Predictions of a model fitted to DFT:

Formula  Method  Remark  Density ρ [g/cm3]
amorphous Se0.83As0.11Sb0.06  ML-r2SCAN+rVV10  a learned potential made the glass  4.42
amorphous Co74Hf18Zn8  ML-DFT-r2SCAN  a learned potential made the glass  10.54
amorphous S0.44Si0.22Te0.21Ge0.13  ML-r2SCAN+rVV10  a learned potential made the glass  3.05
amorphous Se0.61Te0.28In0.11  ML-r2SCAN+rVV10  a learned potential made the glass  5.11
amorphous Sn0.81Ga0.19O1.91  ML-r2SCAN+rVV10  a learned potential made the glass  6.41
amorphous Nb0.54Ge0.46O2.27  ML-r2SCAN+rVV10  a learned potential made the glass  3.90
amorphous silicon lutetium oxynitride (Lu/(Si+Lu) = 0.39, N/(N+O) = 0.13)  ML-r2SCAN+rVV10  a learned potential made the glass  5.16
amorphous Zr0.54Ti0.32Si0.14O2  ML-r2SCAN+rVV10  a learned potential made the glass  4.57